Neural-network predictions for possibly hypothetical materials (not calculations)

Y2Pt4CuBi3 (space group P-4m2) by ML-r²SCAN => largest intraband plasma frequency 3.9 eV
CrMgSc (space group P3212) by ML-r²SCAN => largest intraband plasma frequency 2.2 eV